{"compound": "Nd8O9Se3", "space_group": "C2/m", "system": "(31-1) surface", "method": "an ML model of the study of adsorption in HSE06+D4 (starting from r2SCAN's structures)", "adsorption energy of OH by HSE06+D4 [eV]": 0.40}
{"compound": "triclinic ZnNi9O10 (120)", "space_group": "P-1", "method": "ML-DFT-r2SCAN", "adsorption energy of H2O by r2SCAN [eV]": -0.68}